These calculated values have been blurred a little, so none is exact

| Formula | Case | Theory | Binding energy for E_F pinned at mid-gap [eV] |
|---|---|---|---|
| monoclinic HfO2 | Y-on-Hf substitution next to the Sc_Hf substitutional defect | approximate HSE06 | -0.23 |